Values estimated by a neural network (not simulated directly)

[ML-r²SCAN] Y3SnBSe3O24 (space group Pc): electron effective mass along the c axis = 2.17 m_0
[ML-r2SCAN+rVV10] FrKH2Br4 (space group I422): electron effective mass along the c axis = 0.40 m_0
[ML-r²SCAN] Fr₃SnS₄ (space group I4/mmm): electron effective mass along the c axis = 2.05 m_0
[ML-r2SCAN+U] Tl₂CoCl₄ (space group P2₁/m): electron effective mass along the c axis = 11.2 m_0